Estimates, from a fitted model

For each compound: ML-estimated Debye temperature [kelvin]; ML-estimated volume per atom [Å³]
Mo₃O₂Y₂: 380 15.58
AuLa₅Sn₃: 180 30.9
CMgTa₂: 380 14.98
Ir₀.₅₈Ni₀.₀₇₂Pt₀.₂₈₈Se₂: 220 19.65
Pd₃Te₁₆V₄: 160 25.8
BSb₃ (#63): 230 23.3
As₂BaHf₂: 250 24.4
Al₃Si (#63): 430 16.53
Sn₀.₃₁In₀.₆₉Te: 170 31.4
Ag2Os: 280 15.90
NbNdZr: 190 24.7
Mn₃O₂P₂Sr₂: 310 16.73
Ba₄Bi₃HoMgSb₄: 170 34.8
GaPSe: 260 22.0
As₂BaCrOs: 250 21.4
Pr2SnPt2: 210 23.3
GaPNb: 450 15.73
Ba₀.₄₂Ni₄Sb₇.₅₈Sn₄.₄₂: 270 23.2
PrTe₆Tm₃: 190 31.5
MnNa₃O₃: 430 13.16
CRhS₃: 280 17.93
LaNi₄Sb₁₂: 270 23.0
NbP8Se11S: 190 25.7
Ag₄LuNi: 230 17.43
P₃Sr: 300 22.2
Be₅HfHo₃Ti₃Zr₃: 300 18.57
Sr2LuIrO6: 390 13.40
SnCo₀.₉₂Ni₀.₀₈: 360 16.63
Mg₂CuTe₀.₅W₀.₅O₆: 530 10.60
As₂BaBe₂ (#164): 350 20.2
YAl0.52Ga1.48: 350 21.1
CaP12Ru4: 580 15.18